# A fitted model's guesses for known or invented materials (not simulated directly)

[ML-DFT-r2SCAN] ordered CaTe₀.₂Se₀.₂S₀.₆ (space group P312): static dielectric constant = 11.4
[an ML model of a dielectric-dependent hybrid + SOC] β-AlIn0.5Ga0.5O3/β-Al1.25In0.25Ga0.5O3 on β-Al0.75Ga1.25O3(−201) (remark: this method failed a lab check): valence band offset of β-AlIn₀.₅Ga₀.₅O₃ with respect to β-Al₁.₂₅In₀.₂₅Ga₀.₅O₃ = 0.40 eV
[ML-r²SCAN+rVV10] K₂₃Ag₈AuO₁₁ (space group P1̄): electron band mass = 1.68 m₀
[an ML model of a dielectric-dependent hybrid + SOC] BaTi₀.₇₅Hf₀.₂₅O₃/Bi₀.₅La₀.₅LuO₃ on a (001) KTaO₃ substrate (remark: this method failed a lab check): valence band offset of BaHf₀.₂₅Ti₀.₇₅O₃ with respect to La₀.₅Bi₀.₅LuO₃ = -1.18 eV
[an ML model of a learned potential] amorphous As47Si12Se32S9: ρ_mass = 3.71 g/cc
[ML-r²SCAN with HSE06 band edges] HfSi/GaSb(100) contact (remark: this method failed a lab check): electron barrier height = 0.42 eV
[ML-DFT-r2SCAN] Rb₂SO₂F₄ (space group C2/m): ΔEf = -2.35 eV/atom
[ML-r²SCAN+rVV10] ordered Cs₀.₅K₀.₅EuBi (space group P4mm), (001) slab, from the bulk band edges: IP = 1.78 eV